{"formula": "BaGa2O8Si2", "sg": "C2/c", "case": "O-site Sb", "xc": "ML-HSE06", "remark": "further charges may be stable", "acceptor ionization energy (-1/0) [eV]": 4.11}